Estimated by a model fitted to DFT

- Pm-3m TmTl (110) grown on Fm-3m BaF2 (110): estimated r2SCAN+rVV10 (remark: this method failed a lab check: work of separation) work per unit area to separate the interface into two free surfaces 0.82 J m⁻²